Values estimated by a neural network for known or invented materials

Q: What does an ML model of the study of a defect (r²SCAN, against HSE06's band edges) give for an interstitial Zn atom in Ag1 P1 S1 in Pnma (remark: further charges may be stable)?
A: The defect formation energy E_f (EF at midgap, most favorable chemical potentials) is 2.71 eV.